Estimated by a model fitted to DFT

We ran ML-predicted HSE06 on a defect pair of molybdenum replacing hafnium and fluorine replacing oxygen in monoclinic HfO<sub>2</sub> and found that its binding energy (positive if they attract) (between neutral defects) is 1.34 eV.